Rough figures, taken from calculations and perturbed at random

{"formula": "β-Ga2O3", "case": "1NN complex of an interstitial O atom with substitutional In on the Ga site", "xc": "approximate HSE06", "remark": "the host may rearrange around In_Ga–O_i(+2)", "+2/+1 level, VBM-referenced [eV]": 0.69}
{"formula": "silicon", "case": "hydrogen atom at an interstitial site beside an extra, interstitial carbon atom", "xc": "approximate HSE06", "transition level above valence band (0/-1) [eV]": 0.58}
{"formula": "wurtzite AlN", "sg": "P63mc", "case": "complex of substitutional O on the N sublattice and Si substituting for Al", "xc": "approximate HSE06", "remark": "at or just beyond a band edge in HSE06", "transition level for -1/-2 relative to the VBM [eV]": 5.5}
{"formula": "monoclinic HfO2", "sg": "P21/c", "case": "Sr on the Hf sublattice and a single H interstitial side by side", "xc": "approximate HSE06", "remark": "the host may rearrange around Sr_Hf–H_i(+2); a lower state of Sr_Hf–H_i(+2) may be missing; the host may rearrange around Sr_Hf–H_i(+1)", "+2/+1 level relative to the VBM [eV]": 0.51}
{"formula": "bixbyite In2O3", "sg": "Ia-3", "case": "substitutional Ti on the In sublattice beside C substituting for O", "xc": "approximate HSE06", "thermodynamic +2/+1 level above the valence band [eV]": 2.5}
{"formula": "Hf0.5Zr0.5O2 in hafnia's polar orthorhombic form, with Hf and Zr in alternate (001) planes", "case": "complex of N replacing an O atom and a vacancy on the O site", "xc": "approximate HSE06", "remark": "a level of N_O–v_O may be missing", "thermodynamic charge transition level (0/-1) from the valence band [eV]": 3.74}
{"formula": "rock-salt MgO", "case": "complex of a Sc_Mg substitution and Ti replacing a Mg atom", "xc": "approximate HSE06", "+2/+1 thermodynamic level (from VBM) [eV]": 4.05}
{"formula": "cuprite Cu2O", "case": "Mg_Cu substitution next to a V_O vacancy", "xc": "approximate HSE06", "remark": "Mg_Cu–v_O(+1) has rearranged away from the named sites; Mg_Cu–v_O(0) has rearranged away from the named sites", "+1/0 level relative to the VBM [eV]": 1.04}
{"formula": "Si2N2O", "sg": "Cmc21", "case": "complex of phosphorus replacing a silicon atom and phosphorus in place of one silicon atom", "xc": "approximate HSE06", "transition level above valence band (+2/0) [eV]": 3.12}
{"formula": "h-BN", "sg": "P63/mmc", "case": "complex of N at a site normally held by B and a vacancy left by a missing B atom at nearest-neighbour separation", "xc": "approximate HSE06", "-1/-2 thermodynamic level (from VBM) [eV]": 3.86}
{"formula": "zinc-blende GaP", "case": "first-neighbour pair formed by the S_P substitutional defect and a vacancy on the Ga sublattice", "xc": "approximate HSE06", "remark": "at or just beyond a band edge in HSE06", "(+1/0) level measured from the valence band maximum [eV]": -0.28}
{"formula": "zinc-blende GaSb", "case": "Ga_Sb-V_Sb complex", "xc": "approximate HSE06", "remark": "Ga_Sb–v_Sb(-3) can rearrange into a lower defect; the host may rearrange around Ga_Sb–v_Sb(-3); Ga_Sb–v_Sb can rearrange into a lower defect", "ε(-1/-3) above the valence band maximum [eV]": 0.52}
{"formula": "hexagonal La2O3", "case": "Si_La substitution beside Hf at a La site", "xc": "approximate HSE06", "remark": "the host may rearrange around Hf_La–Si_La(0)", "energy of the +2/0 transition above the valence band top [eV]": 4.56}
{"formula": "cubic diamond (C)", "case": "Al substituting for C paired with a B_C substitution", "xc": "approximate HSE06", "0/-1 level relative to the VBM [eV]": 2.36}
{"formula": "α-Al2O3", "case": "zirconium on the aluminum site next to zirconium on the aluminum site", "xc": "approximate HSE06", "transition level above valence band (+2/+1) [eV]": 4.52}
{"formula": "m-ZrO2", "case": "Ta on Zr's site next to interstitial H", "xc": "approximate HSE06", "ε(0/-1) referenced to the valence band edge [eV]": 4.92}
{"formula": "4H-SiC", "case": "P on C's site next to S on C's site", "xc": "approximate HSE06", "ε(+2/+1) − E_V [eV]": 2.38}
{"formula": "2H-MoS2", "sg": "P63/mmc", "case": "complex of a single Ti atom replacing Mo and a single S vacancy at nearest-neighbour separation", "xc": "approximate HSE06", "-1/-2 thermodynamic level (from VBM) [eV]": 0.73}
{"formula": "Ge-I", "case": "Ge vacancy next to an O_i interstitial", "xc": "approximate HSE06", "ε(-1/-2) referenced to the valence band edge [eV]": 0.49}
{"formula": "α-quartz SiO2", "case": "first-neighbour pair formed by the Sn_Si substitutional defect and one S atom in place of a host O atom", "xc": "approximate HSE06", "remark": "S_O–Sn_Si(+3) may not be converged", "(+3/+1) level measured from the valence band maximum [eV]": 1.16}
{"formula": "wurtzite GaN", "case": "Zn substituting for Ga beside C on the Ga site", "xc": "approximate HSE06", "ε(+1/0) − E_V [eV]": 1.03}
{"formula": "HfSiO4", "sg": "I41/amd", "case": "silicon on the hafnium site next to an oxygen vacancy", "xc": "approximate HSE06", "thermodynamic 0/-1 level above the valence band [eV]": 4.93}
{"formula": "zinc-blende SiGe", "case": "P_Si-P_Si complex, an ordered alloy", "xc": "approximate HSE06", "remark": "P_Si–P_Si(0) can rearrange into a lower defect; P_Si–P_Si can rearrange into a lower defect; at or just beyond a band edge in HSE06", "ε(+1/0) − E_V [eV]": 0.73}
{"formula": "c-BAs", "case": "As atom occupying a B site paired with Si on the B site", "xc": "approximate HSE06", "transition level above valence band (+2/+1) [eV]": 1.08}
{"formula": "rhombohedral LaAlO3", "case": "1NN complex of the O monovacancy with the Ca-on-La substitution", "xc": "approximate HSE06", "+1/0 ionization level above the VBM [eV]": 3.98}
{"formula": "zinc-blende GaAs", "case": "Ga_As-O_As pair", "xc": "approximate HSE06", "remark": "at or just beyond a band edge in HSE06", "position of the +2/+1 level above the VBM [eV]": -0.05}